Learned estimates of DFT results for real and hypothetical materials

[ML-DFT (r2SCAN)] Sc3Ir4ReLa2 (P-4m2): unscreened intraband plasma energy = 2.62 eV
[ML-DFT (r2SCAN)] Pt3Ca4O (P4/mmm): unscreened intraband plasma energy = 3.29 eV
[ML-DFT (r2SCAN)] Sc8Cu3Y3 (Immm): unscreened intraband plasma energy = 1.85 eV
[ML-DFT (r2SCAN)] Ir2Si3 (Cmmm): unscreened intraband plasma energy = 4.81 eV
[ML-DFT (r2SCAN)] Ag3Zn3Mg5Tm3Ge7 (I-4m2): unscreened intraband plasma energy = 2.11 eV
[ML-DFT (r2SCAN)] Nb3Ag5 (Fmm2): unscreened intraband plasma energy = 5.04 eV
[ML-DFT (r2SCAN)] ZnRhSr (P4/nmm): unscreened intraband plasma energy = 3.67 eV
[ML-DFT (r2SCAN)] SnZn3Na2As4 (Cm): unscreened intraband plasma energy = 1.37 eV
[ML-DFT (r2SCAN)] PtPdNi2Fe (P21/m): unscreened intraband plasma energy = 5.02 eV
[ML-DFT (r2SCAN)] MoNiCr2 (P21/m): unscreened intraband plasma energy = 3.11 eV
[ML-DFT (r2SCAN)] In2Pt3Al4Si (P-4m2): unscreened intraband plasma energy = 5.79 eV
[ML-DFT (r2SCAN)] V6PdSi (Pm-3): unscreened intraband plasma energy = 2.61 eV
[ML-DFT (r2SCAN)] VNb2N3 (P-62m): unscreened intraband plasma energy = 1.69 eV
[ML-DFT (r2SCAN)] Pt4MgSc3 (I4/mmm): unscreened intraband plasma energy = 6.73 eV
[ML-DFT (r2SCAN)] PdZn2IrSr (P4/mmm): unscreened intraband plasma energy = 4.60 eV
[ML-DFT (r2SCAN)] Sn8Cr5Zn15Lu4 (Immm): unscreened intraband plasma energy = 2.48 eV